# Values estimated by a neural network for known or invented materials

We ran ML-r2SCAN+rVV10 with HSE06 band edges on α-CaF2 (111) with a rhombohedral MnTiO3 (01-12) overlayer and found that its valence offset (film less substrate) is 4.28 eV.
We ran ML-r²SCAN on NaNbVO3F5 in P2/c, #13 (remark: without LO-TO splitting) and found that its top optical phonon is 1029 cm⁻¹.